ML-r2SCAN, quasi-harmonic to first order gives NiIr$_2$ in Pnma an average linear CTE at room temperature (r2SCAN) of 8.0 ppm/K.

ML-r2SCAN+rVV10 gives a Tl (10$\bar{1}$0) contact to monolayer GaS an unrelaxed interfacial cleavage energy of 0.29 J/m2.

ML-r2SCAN meta-GGA gives the amorphous SiO$_2$/HfO$_2$ interface modified by an oxide layer of 50 at.% Ac and 50 at.% Tm on a cation basis (remark: a learned potential made the glass; this method failed a lab check; the HfO2 is largely crystalline) a threshold voltage shift of -0.433 V.

ML-r2SCAN meta-GGA gives amorphous Si64Sr26Y10 oxide (remark: a learned potential made the glass) a predicted E$_g$ including tail states of 4.48 eV.